According to ML-HSE06 hybrid DFT, BaSe (Pnma) (remark: without LO-TO splitting) has a highest zone-center phonon frequency of 140 cm⁻¹. At the ML-r2SCAN meta-GGA level, Eu₃Ni₁₂Sb₁₆ (Cmmm, no. 65) (remark: without LO-TO splitting) shows a highest zone-center phonon frequency of 242 cm⁻¹.